Surrogate-model predictions

garnet Y3Al5O12 (Ia-3d), migration of the B interstitial, 1+ charge state by ML-r²SCAN → migration barrier 1.31 eV
diamond cubic Si (Fd-3m), complex formed by substitutional Pd and substitutional Au by ML-predicted HSE06 (remark: shallow levels aren't counted) → (−/2−) double acceptor level above the valence band 1.08 eV
Y2O3 (Ia-3), Cu migration by the interstitial mechanism, bixbyite, charge +2 by ML-estimated r²SCAN → migration barrier 0.93 eV
alpha-Al2O3, complex formed by an interstitial F atom and Mg at the Al position by ML-predicted HSE06 → pairing energy (isolated defects minus complex) for (Mg_Al–F_i)⁺ from Mg_Al⁰ + F_i⁺ 0.71 eV
CaF2 (Fm-3m), As migration by the interstitial mechanism, fluorite-type, charge +3 by surrogate r²SCAN → migration barrier 2.11 eV
monoclinic Ga2O3, complex formed by an interstitial Co atom and S at the O position by ML-estimated HSE06 → pairing energy (isolated defects minus complex) for (S_O–Co_i)⁺ from S_O⁰ + Co_i⁺ -0.05 eV
2H-WSe2 (P63/mmc), Cl on Se's site next to Ga on W's site by ML-HSE06 → pairing energy (isolated defects minus complex) for n-type limit, E_F = E_c 1.63 eV
CdTe (F-43m), Sn migration by the interstitial mechanism, zinc-blende, charge +4 by ML-estimated HSE06 → migration barrier 1.34 eV
wurtzite AlN (P63mc), complex formed by Ga at the Al position and As at the N position by surrogate HSE06 (remark: shallow levels aren't counted) → (3+/2+) triple donor level above the valence band 0.48 eV
GaN (P63mc), W migration by the interstitial mechanism, wurtzite, charge +1 by ML-r²SCAN → migration barrier 1.21 eV
hexagonal La2O3 (P-3m1), Nb on La's site next to Te on O's site by ML-HSE06 → pairing energy (isolated defects minus complex) for (Nb_La–Te_O)⁶⁺ from Nb_La²⁺ + Te_O⁴⁺ 0.14 eV
zinc-blende ZnSe (F-43m), Mo on Zn's site next to interstitial H by ML-estimated HSE06 (remark: shallow levels aren't counted) → (0/−) acceptor level above the valence band 1.86 eV